Estimates for ideal, clean interfaces

{"compound": "tetragonal K2MgH4(001) covered by tetragonal W2B(211)", "method": "estimated r2SCAN+rVV10", "remark": "this method failed a lab check: work of separation", "work per unit area to separate the interface into two free surfaces [J m⁻²]": 1.1}
{"compound": "cubic YbHg(110) covered by cubic NiMnSb(111)", "method": "estimated r2SCAN+rVV10", "work per unit area to separate the interface into two free surfaces [J m⁻²]": 2.2}
{"compound": "hexagonal Mg(0001) covered by cubic V3Ge(111)", "method": "estimated r2SCAN+rVV10", "work per unit area to separate the interface into two free surfaces [J m⁻²]": 2.3}
{"compound": "hexagonal AuSn(10-10) covered by NaCl-type ThGe(100)", "method": "estimated r2SCAN+rVV10", "work per unit area to separate the interface into two free surfaces [J m⁻²]": 1.6}
{"compound": "CaCu5-type ThIr5(10-10) covered by orthorhombic NiSi(001)", "method": "estimated r2SCAN+rVV10", "work per unit area to separate the interface into two free surfaces [J m⁻²]": 4.5}
{"compound": "orthorhombic V2MoO8(010) covered by fcc Pd(110)", "method": "estimated r2SCAN+rVV10", "remark": "this method failed a lab check: work of separation", "work per unit area to separate the interface into two free surfaces [J m⁻²]": 1.7}
{"compound": "rhombohedral RbTbSe2(10-14) covered by bcc Mo(100)", "method": "estimated r2SCAN+rVV10", "remark": "this method failed a lab check: work of separation", "work per unit area to separate the interface into two free surfaces [J m⁻²]": 1.5}
{"compound": "hexagonal NiAs(10-11) covered by CsCl-type YbIn(100)", "method": "estimated r2SCAN+rVV10", "work per unit area to separate the interface into two free surfaces [J m⁻²]": 2.5}
{"compound": "tetragonal AuI(001) covered by L12 VRh3(100)", "method": "estimated r2SCAN+rVV10", "remark": "this method failed a lab check: work of separation", "work per unit area to separate the interface into two free surfaces [J m⁻²]": 1.4}
{"compound": "orthorhombic Rb2P3(001) covered by L10 NbIr(101)", "method": "estimated r2SCAN+rVV10", "remark": "this method failed a lab check: work of separation", "work per unit area to separate the interface into two free surfaces [J m⁻²]": 0.5}
{"compound": "P6/mmm TiB2(10-11) on P6/mmm LaZn5(10-10)", "method": "estimated r2SCAN+rVV10", "work per unit area to separate the interface into two free surfaces [J m⁻²]": 2.8}
{"compound": "trigonal CaCd2As2(10-11) covered by MAX-phase Ti2AlN(0001)", "method": "estimated r2SCAN+rVV10", "remark": "this method failed a lab check: work of separation", "work per unit area to separate the interface into two free surfaces [J m⁻²]": 2.6}